Estimated by a model fitted to DFT

We ran estimated r2SCAN+rVV10 on Ni(001) bonded to rutile-type TiO2(100) (remark: this method failed a lab check: a work of adhesion's change between two substrates) and found that its work of separation is 1.5 J/m².